Machine-learning estimates, not calculations

Formula, Functional, Remark, Work of separation [J/m²]
I4/mcm Hf2Ge(211) on Fd-3m C(110), ML-estimated r2SCAN+rVV10, this method failed a lab check: work of separation, 4.46
trigonal Mg3Sb2(0001) covered by cubic Co2MnSi(110), ML-estimated r2SCAN+rVV10, this method failed a lab check: work of separation, 1.71
F-43m CdTe(100) on I4/mmm Ba2ZnN2(101), ML-estimated r2SCAN+rVV10, -, 1.11
hexagonal InGaO3(0001) covered by trigonal SnS2(0001), ML-estimated r2SCAN+rVV10, -, 0.22
hexagonal Hf5Ge3(0001) covered by antifluorite Ir2P(111), ML-estimated r2SCAN+rVV10, -, 4.4
orthorhombic GeSe(001) covered by tetragonal Pd4Se(100), ML-estimated r2SCAN+rVV10, this method failed a lab check: work of separation, 1.91
tetragonal AlInAs2(100) [zincblende (110)] covered by orthorhombic LaYO3(100), ML-estimated r2SCAN+rVV10, -, 1.97
tetragonal CuInSe2(110) covered by tetragonal Nb5Se4(100), ML-estimated r2SCAN+rVV10, this method failed a lab check: work of separation, 0.38
trigonal Ti2O(0001) covered by hexagonal NiSb(10-10), ML-estimated r2SCAN+rVV10, -, 3.01
hexagonal C(0001) covered by cubic FeNi3(110), ML-estimated r2SCAN+rVV10, -, 0.93
tetragonal FePt(101) covered by orthorhombic Cu3Sn(100), ML-estimated r2SCAN+rVV10, -, 3.31
tetragonal Ti5Te4(110) covered by body-centered cubic Mo(100), ML-estimated r2SCAN+rVV10, -, 2.38